A fitted model's guesses for possibly hypothetical materials (not simulated directly):

Within ML-r²SCAN, the (101) surface plane of Ba2InSb2F [P4_2/mcm] is found to have an ionization potential of 3.72 eV.
a TaCr2/In2AsP(110) stack was studied in ML-r²SCAN, where its interface energy equals 0.80 J/m².
Within ML-r²SCAN, the (201) surface plane of TbMnGe [Pnma] is found to have a work function of 3.51 eV.
BaSr7MnZr7O24 [R3m] was studied in ML-r2SCAN+U, where its mean electron effective mass equals 3.9 electron masses.
K3Cu8Se6 [C2/m] was studied in ML-r²SCAN, where its bulk modulus equals 40.4 GPa.
Within ML-r2SCAN+rVV10, Na6BaCl8 [Fm-3m] is found to have a hole mass of 3.7 m_e.
Within ML-r2SCAN+rVV10 with HSE06 band edges, the indium(001)/1L germanium monosulfide junction (remark: this method failed a lab check) is found to have an electron barrier of 0.85 eV.
Within ML-r2SCAN+rVV10 with HSE06 band edges, cobalt(0001) on monoclinic tungsten trioxide-structured tungsten trioxide (−101) is found to have an electron barrier of -0.01 eV.